Machine-learning estimates for possibly hypothetical materials (not first-principles results):

crystal  space group  system  theory  remark  IP [eV]
LiI·H2O  Pmma  (012) surface, from the bulk band edges  ML-HSE06 hybrid DFT  -  6.52
C₇H₇NO₂ (001) surface  P2₁, monoclinic  from the bulk band edges  ML-HSE06 hybrid DFT  -  6.20
Sr₃In(BO₃)₃ (101̄4) surface  R3̄, rhombohedral  from the bulk band edges  ML-r2SCAN meta-GGA  -  6.07
FeP₆H₂O₄Ni₂·2H₂O (010) surface  P1̄, triclinic  from the bulk band edges  ML-HSE06 hybrid DFT  -  5.62
Sr3SiN3  R-3  (01-12) surface, from the bulk band edges  ML-r2SCAN meta-GGA  -  2.31
Cd₂ZnO₃ (310) surface  Cmc2₁, orthorhombic  from the bulk band edges  ML-HSE06 hybrid DFT  -  6.50
Ag2Ga2SnS6  Cc  (010) surface, from the bulk band edges  ML-HSE06 hybrid DFT  -  6.63
LiAlO₃·3H₂O (023) surface  Cmcm, orthorhombic  from the bulk band edges  ML-r2SCAN+rVV10  -  6.40
GaO₂ (210) surface  Pa3̄, cubic  from the bulk band edges  ML-r2SCAN meta-GGA  -  7.36
Ba₄CaU₃O₁₂ (010) surface  C2/m, monoclinic  from the bulk band edges  ML-HSE06 hybrid DFT  -  2.80
Zn₂Mg₇O₉ (12̄1) surface  P1̄, triclinic  from the bulk band edges  ML-HSE06 hybrid DFT  -  5.88
LiPdInF₆ (101̄0) surface  P3̄1c, trigonal  from the bulk band edges  ML-r2SCAN meta-GGA  -  7.52
olivine-type Ca₂SiS₄ (001) surface  -  from the bulk band edges  ML-HSE06 hybrid DFT  -  6.63
K₂GeNi(NO₂)₆ (311) surface  Fm3̄, cubic  from the bulk band edges  ML-HSE06 hybrid DFT  -  7.00
RbSbClF₃ (001) surface  P1̄, triclinic  from the bulk band edges  ML-r2SCAN meta-GGA  -  6.81
Ba2Pd(PO4)2  C2/m  (31-1) surface, from the bulk band edges  ML-r2SCAN meta-GGA  -  6.05
Ni₂InAlO₅ (102̄) surface  C2, monoclinic  from the bulk band edges  ML-r2SCAN+U  -  5.78
PtS (102) surface  P4₂/mmc, tetragonal  from the bulk band edges  ML-r2SCAN meta-GGA  -  5.84
Sr₃Ga₃AsSi₂O₁₄ (101̄0) surface  P321, trigonal  from the bulk band edges  ML-HSE06 hybrid DFT  -  8.23
ZnFe₂S₄ (111) surface  Fd3̄m, cubic  from the bulk band edges  ML-HSE06 hybrid DFT  -  5.86
Ir₂Mn₂SnO₈ (311̄) surface  C2/m, monoclinic  from the bulk band edges  ML-r2SCAN+U  -  5.23
Li₅AsO₅ (100) surface  C2/m, monoclinic  from the bulk band edges  ML-r2SCAN meta-GGA  -  5.08
In₂TeS₂ (110) surface  I4₁md, tetragonal  from the bulk band edges  ML-r2SCAN+rVV10  -  5.81
LaGaO₃ (001) surface  Pnma, orthorhombic  from the bulk band edges  ML-r2SCAN meta-GGA  -  6.46
LuZn3GaO6  R3m  (11-23) surface, from the bulk band edges  ML-HSE06 hybrid DFT  -  6.67
NdInO₃ (101̄0) surface  P6₃/mmc, hexagonal  from the bulk band edges  ML-r2SCAN meta-GGA  4f levels left out  5.71
Ag₃TaS₄ (010) surface  Pmn2₁, orthorhombic  from the bulk band edges  ML-HSE06 hybrid DFT  -  6.44
NbO(AsO₄)  Pna2₁, orthorhombic  (110) surface, from the bulk band edges  ML-HSE06 hybrid DFT  -  10.49
SrBa3Te4  Cmmm  (201) surface, from the bulk band edges  ML-HSE06 hybrid DFT  -  4.76
Rb₂CaPuO₆ (111) surface  Fm3̄m, cubic  from the bulk band edges  ML-HSE06 hybrid DFT  -  4.69
SeO₂ (100) surface  C2, monoclinic  from the bulk band edges  ML-r2SCAN meta-GGA  -  7.64
BiInS  Pnma  (100) surface, from the bulk band edges  ML-HSE06 hybrid DFT  -  5.56